At the ML-r2SCAN with spin–orbit coupling level, KTaAs$_{2}$O$_{6}$(As$_{2}$O$_{7}$) [P2$_{1}$2$_{1}$2$_{1}$, orthorhombic] shows a k-linear conduction-band spin-splitting coefficient of 0.1337 eV Å.
At the ML-r2SCAN with spin–orbit coupling level, GaAcS$_{3}$ [Pnma, orthorhombic] shows a k-linear conduction-band spin-splitting coefficient of 0.0000 eV Å.
At the ML-r2SCAN with spin–orbit coupling level, NaMoO$_{3}$F [P2$_{1}$/m, monoclinic] shows a k-linear conduction-band spin-splitting coefficient of 0.0000 eV Å.
According to ML-r2SCAN with spin–orbit coupling, CsLi$_{2}$ScF$_{6}$ [R-3, rhombohedral] has a k-linear conduction-band spin-splitting coefficient of 0.0000 eV Å.
According to ML-r2SCAN with spin–orbit coupling, BPH$_{4}$ [P3$_{1}$, trigonal] has a k-linear conduction-band spin-splitting coefficient of 0.0792 eV Å.
According to ML-r2SCAN with spin–orbit coupling, Ba$_{3}$Ca$_{3}$Si$_{4}$Pb$_{2}$O$_{18}$ [C2/c, monoclinic] has a k-linear conduction-band spin-splitting coefficient of 0.0000 eV Å.
According to ML-r2SCAN with spin–orbit coupling, BaCd$_{3}$As$_{6}$P [Pmn2$_{1}$, orthorhombic] has a k-linear conduction-band spin-splitting coefficient of 0.0996 eV Å.
At the ML-r2SCAN with spin–orbit coupling level, struvite-type TlMgAsO$_{4}$·6H$_{2}$O shows a k-linear conduction-band spin-splitting coefficient of 0.1445 eV Å.
According to ML-r2SCAN with spin–orbit coupling, Ca2TiSnO6 [C2/m] has a k-linear conduction-band spin-splitting coefficient of 0.0000 eV Å.
According to ML-r2SCAN with spin–orbit coupling, P$_{11}$H$_{9}$BrN$_{2}$O$_{4}$ [P-1, triclinic] has a k-linear conduction-band spin-splitting coefficient of 0.0000 eV Å.
According to ML-r2SCAN with spin–orbit coupling, ScIn(PO$_{4}$)$_{2}$ [I-4m2, tetragonal] has a k-linear conduction-band spin-splitting coefficient of 0.0653 eV Å.
At the ML-r2SCAN with spin–orbit coupling level, Sb$_{4}$H$_{10}$Cl$_{2}$N$_{10}$Zn [C2/c, monoclinic] shows a k-linear conduction-band spin-splitting coefficient of 0.0000 eV Å.
At the ML-r2SCAN with spin–orbit coupling level, Ca$_{2}$TeI$_{2}$ [R-3m, rhombohedral] shows a k-linear conduction-band spin-splitting coefficient of 0.0000 eV Å.
According to ML-r2SCAN with spin–orbit coupling, Mg3Al8In2Te7S18 [C2/c] has a k-linear conduction-band spin-splitting coefficient of 0.0000 eV Å.
According to ML-r2SCAN with spin–orbit coupling, RbPdAsS$_{4}$ [I4/mcm, tetragonal] has a k-linear conduction-band spin-splitting coefficient of 0.0000 eV Å.
At the ML-r2SCAN with spin–orbit coupling level, HfScAlO$_{5}$ [R3, rhombohedral] shows a k-linear conduction-band spin-splitting coefficient of 0.1079 eV Å.
At the ML-r2SCAN with spin–orbit coupling level, GaTeCl [Pnma, orthorhombic] shows a k-linear conduction-band spin-splitting coefficient of 0.0000 eV Å.
According to ML-r2SCAN with spin–orbit coupling, Y$_{2}$Al$_{2}$Pb$_{3}$F$_{18}$ [I-43m, cubic] has a k-linear conduction-band spin-splitting coefficient of 0.1996 eV Å.
At the ML-r2SCAN with spin–orbit coupling level, NaAgTiSe3 [P21/m] shows a k-linear conduction-band spin-splitting coefficient of 0.0000 eV Å.
At the ML-r2SCAN with spin–orbit coupling level, CsYTe2S2 [Cm] shows a k-linear conduction-band spin-splitting coefficient of 0.1817 eV Å.
According to ML-r2SCAN with spin–orbit coupling, Na$_{4}$Li$_{7}$Cu$_{3}$SiTe$_{9}$ [C222$_{1}$, orthorhombic] has a k-linear conduction-band spin-splitting coefficient of 0.1112 eV Å.
At the ML-r2SCAN with spin–orbit coupling level, C7H8ClNO6 [P-1] shows a k-linear conduction-band spin-splitting coefficient of 0.0000 eV Å.
According to ML-r2SCAN with spin–orbit coupling, Si$_{14}$H$_{24}$Cl$_{2}$Ag$_{4}$S$_{10}$ [P-1, triclinic] has a k-linear conduction-band spin-splitting coefficient of 0.0000 eV Å.
At the ML-r2SCAN with spin–orbit coupling level, Al$_{31}$WO$_{48}$ [R3, rhombohedral] shows a k-linear conduction-band spin-splitting coefficient of 0.0567 eV Å.